ML-r2SCAN+rVV10 gives R3m RbIO3(11-20) on P312 SrGeTeO6(0001) (remark: this method failed a lab check) a work of separation of 0.47 J/m2. ML-r2SCAN+rVV10 gives the Sr2NI (10-11)/SiC2N4 (100) interface, fit 2 (remark: this method failed a lab check) a work of separation of 0.91 J/m2. ML-r2SCAN+rVV10 gives the RbF (100)/Al4C3 (0001) interface (remark: this method failed a lab check) a work of separation of 0.49 J/m2. ML-r2SCAN+rVV10 predicts that the ZrTe3 (001)/HfO2 (001) [Pbca] interface, fit 2 (remark: this method failed a lab check) has a work of separation of 0.37 J/m2. ML-r2SCAN+rVV10 predicts that Fm-3m Th(100) on Fm-3m SrS(100) (remark: this method failed a lab check) has a work of separation of 0.80 J/m2. ML-r2SCAN+rVV10 gives the Sc2O2S (0001)/ZrCl2 (0001) interface (remark: this method failed a lab check) a work of separation of 0.26 J/m2. ML-r2SCAN+rVV10 gives the SnSe2 (0001)/RhTe (10-10) interface (remark: this method failed a lab check) a work of separation of 0.30 J/m2. ML-r2SCAN+rVV10 gives the ZnTe (110)/AlInAs2 (100) [zincblende (110)] interface (remark: this method failed a lab check) a work of separation of 1.26 J/m2.